Surrogate-model predictions

ML-r2SCAN meta-GGA run on garnet Al5Y3O12, interstitial carbon (C_i) diffusion, q = +4 finished: migration barrier = 1.43 eV
ML-estimated HSE06 hybrid DFT run on monoclinic HfO2, boron atom occupying a hafnium lattice site next to a niobium atom occupying a hafnium lattice site (remark: shallow levels aren't counted) finished: transition level above valence band (0/-1) = 4.13 eV
ML-HSE06 hybrid DFT run on wurtzite GaN (P6_3mc, #186), fluorine atom occupying a nitrogen lattice site next to a tellurium atom occupying a nitrogen lattice site finished: binding energy (positive if they attract) (F_N(+2) + Te_N(+1) → F_N–Te_N(+3)) = -0.56 eV
ML-estimated r2SCAN meta-GGA run on corundum Al2O3, diffusion of the Ni_Al-V_Al complex, q = -3 finished: migration barrier = 2.31 eV
ML-predicted r2SCAN meta-GGA run on SiC (P63mc), Cr migration by the vacancy mechanism, 4H, on C's site, paired with a vacancy of C, charge +3 finished: migration barrier = 5.75 eV
ML-predicted HSE06 hybrid DFT run on C (Fd-3m, #227), carbon interstitial next to a sodium interstitial defect (remark: shallow levels aren't counted) finished: transition level above valence band (0/-1) = 3.5 eV
ML-predicted r2SCAN meta-GGA run on wurtzite ZnO, diffusion of the Br_O-V_O complex, q = +1 finished: migration barrier = 2.72 eV
ML-estimated r2SCAN meta-GGA run on diamond-cubic Si, diffusion of the Mg_Si-V_Si complex, q = +2 finished: migration barrier = 1.56 eV
ML-predicted HSE06 hybrid DFT run on monoclinic Ga2O3, beryllium atom occupying a gallium lattice site next to a manganese atom occupying a gallium lattice site (remark: shallow levels aren't counted) finished: transition level above valence band (0/-1) = 2.14 eV
ML-estimated HSE06 hybrid DFT run on bixbyite In2O3 (Ia-3), Be on In's site next to C on O's site finished: binding energy (positive if they attract) (Be_In(-1) + C_O(+6) → Be_In–C_O(+5)) = 4.24 eV
estimated r2SCAN meta-GGA run on YF3 (Pnma), B migration by the interstitial mechanism, orthorhombic, charge +3 finished: migration barrier = 1.23 eV
surrogate HSE06 hybrid DFT run on BN (F-43m, #216), arsenic atom occupying a boron lattice site next to a calcium atom occupying a boron lattice site (remark: shallow levels aren't counted) finished: transition level above valence band (+1/-1) = 4.31 eV
ML-HSE06 hybrid DFT run on anatase TiO2 (I41/amd), Al on Ti's site next to interstitial Fe (remark: shallow levels aren't counted) finished: transition level above valence band (+1/0) = 2.49 eV
ML-estimated HSE06 hybrid DFT run on wurtzite AlN (P6_3mc, #186), cadmium atom occupying an aluminum lattice site next to a lithium atom occupying an aluminum lattice site (remark: shallow levels aren't counted) finished: transition level below conduction band (0/-1) = 4.51 eV
ML-predicted HSE06 hybrid DFT run on GaSb-I, chlorine atom occupying an antimony lattice site next to a nitrogen atom occupying an antimony lattice site (remark: shallow levels aren't counted) finished: transition level above valence band (+2/+1) = 0.28 eV
ML-predicted HSE06 hybrid DFT run on monoclinic ZrO2, nitrogen atom occupying an oxygen lattice site next to a potassium interstitial defect (remark: shallow levels aren't counted) finished: transition level above valence band (+5/+3) = 1.44 eV
surrogate HSE06 hybrid DFT run on zinc-blende SiGe (F-43m, #216), aluminum atom occupying a germanium lattice site next to an oxygen interstitial defect, chemically ordered alloy finished: binding energy (positive if they attract) (Al_Ge(-1) + O_i(0) → Al_Ge–O_i(-1)) = 0.54 eV
estimated r2SCAN meta-GGA run on orthorhombic NiSi, diffusion of the Pd_Si-V_Si complex finished: migration barrier = 1.74 eV
estimated HSE06 hybrid DFT run on cubic InP (F-43m, #216), phosphorus-site vacancy next to a chlorine interstitial defect finished: binding energy (positive if they attract) (v_P(+1) + Cl_i(-1) → v_P–Cl_i(0)) = 1.64 eV
ML-HSE06 hybrid DFT run on diamond-cubic Ge (Fd-3m), S on Ge's site next to Se on Ge's site (remark: shallow levels aren't counted) finished: transition level below conduction band (+2/0) = 0.09 eV
ML-predicted HSE06 hybrid DFT run on alpha-quartz SiO2 (P3221), Mg on Si's site next to Te on O's site (remark: shallow levels aren't counted) finished: transition level above valence band (+1/0) = 2.74 eV
ML-estimated HSE06 hybrid DFT run on β-Si3N4 (P63/m), Ta on Si's site next to interstitial vanadium (V, which isn't a vacancy) finished: binding energy (positive if they attract) (Ta_Si(-1) + vanadium_i(-1) → Ta_Si–vanadium_i(-2)) = 1.85 eV
ML-estimated r2SCAN meta-GGA run on fluorite-type NiSi2, diffusion of the Cu_Si-V_Si complex finished: migration barrier = 1.66 eV
ML-estimated r2SCAN meta-GGA run on TiSi2 (Fddd), Ta migration by the vacancy mechanism, C54, on Si's site, paired with a vacancy of Si finished: migration barrier = 1.88 eV
ML-estimated HSE06 hybrid DFT run on cubic ZnSe, carbon atom occupying a selenium lattice site next to a zirconium atom occupying a zinc lattice site finished: binding energy (positive if they attract) (Fermi level at the valence band's top) = 0.59 eV
ML-predicted HSE06 hybrid DFT run on ZrHfO4 (Pc, #7), lithium atom occupying a hafnium lattice site next to a hafnium-site vacancy, chemically ordered alloy finished: binding energy (positive if they attract) (Li_Hf(-1) + v_Hf(-1) → Li_Hf–v_Hf(-2)) = 1.41 eV
ML-estimated HSE06 hybrid DFT run on cubic Sc2O3 (Ia-3, #206), hafnium atom occupying a scandium lattice site next to a selenium atom occupying an oxygen lattice site (remark: shallow levels aren't counted) finished: transition level above valence band (0/-1) = 5.02 eV
ML-estimated HSE06 hybrid DFT run on tetragonal GeO2, boron atom occupying a germanium lattice site next to a lithium interstitial defect finished: binding energy (positive if they attract) (B_Ge(-1) + Li_i(+1) → B_Ge–Li_i(0)) = 0.99 eV
ML-estimated HSE06 hybrid DFT run on ZnGaInO4 (P2/m, #10), rhenium atom occupying an indium lattice site next to a titanium atom occupying a zinc lattice site, chemically ordered alloy finished: binding energy (positive if they attract) (between neutral defects) = 0.15 eV
surrogate HSE06 hybrid DFT run on hexagonal La2O3 (P-3m1, #164), zinc atom occupying a lanthanum lattice site next to a nitrogen interstitial defect (remark: shallow levels aren't counted) finished: transition level below conduction band (0/-1) = 2.49 eV
ML-estimated r2SCAN meta-GGA run on ZnS (F-43m), Ta migration by the interstitial mechanism, zinc-blende, charge 0 finished: migration barrier = 1.15 eV
ML-estimated r2SCAN meta-GGA run on fcc Ni, diffusion of the B_Ni-V_Ni complex finished: migration barrier = 1.08 eV